# Machine-learning estimates

ML-r2SCAN+rVV10 predicts that NdTeBr (Cmcm) (calculated at 300 K) has a lattice thermal conductivity of 2.64 W/(m K).
ML-r2SCAN meta-GGA gives SnBeAsP (P-1) (calculated at 300 K) a lattice thermal conductivity of 26.2 W/(m K).
ML-r2SCAN+U gives BiCoKF6 (R-3m) (calculated at 300 K) a lattice thermal conductivity of 1.27 W/(m K).
ML-r2SCAN meta-GGA predicts that Cr5KSe8 (C2/m) (calculated at 300 K) has a lattice thermal conductivity of 1.95 W/(m K).